Estimates, from a fitted model

Columns: ML-estimated volume per atom [Å³]; ML-estimated heat conductivity [W/(m K)]; ML-estimated T_m [K]; ML-estimated formation enthalpy [eV/atom]
K2NiCl4 is 26.9 1.4 838 -1.73
Al2Hf3N6 is 11.38 7.4 2328 -1.73
Ag2Ge3O9Pb is 13.24 2.4 1160 -1.38
P3S4 is 23.7 2.8 575 -0.25
PbH8P4Cl2 is 15.60 1.3 415 -0.21
Ca8B5N10Cl is 14.57 4.4 1730 -1.42
CuC2Cl2O6F6 is 13.97 1.6 339 -0.88
ZnCu2C4S4N4 is 18.27 1.9 670 0.08
CsPrO2 is 20.4 1.7 1872 -2.83
PS2Sb2 (C2/m, monoclinic) is 24.6 1.6 812 -0.20
Cs5Li2NdF10 is 20.0 0.58 953 -3.30
PrIn0.9Sc0.1O3 is 13.78 2.8 2102 -2.91
Ba4Cr2SiN4O3 is 16.66 1.8 1622 -1.84
SbMoHSeO7 is 13.49 1.8 853 -1.41
GaO2Rb is 16.41 4.2 1670 -2.14
Pt5TlAs is 16.42 16 1348 -0.19